Crystal, Space group, Theory, Distance to the next valence band [eV]
SrY2Zr8PdO21, P21/c, ML-r2SCAN, 0.00
trigonal MoCa2TeO8, "P3, trigonal", ML-r2SCAN, 0.01
KSrY(BO3)2, P21/m, ML-r2SCAN, 0.15
Bi3PS3, P21/m, ML-r2SCAN+rVV10, 0.08